Machine-learning estimates, not calculations

monoclinic HfO2 (P21/c), Ag at a Hf site paired with a Mg_Hf substitution | ML-predicted HSE06 (remark: shallow levels aren't counted) | ε(-4/-5) above the valence band maximum 2.71 eV